| Crystal | Space group | Method | Bulk modulus B_0 [GPa] |
|---|---|---|---|
| SrPbV₂O₈ | C2/c | ML-r²SCAN+U | 65 |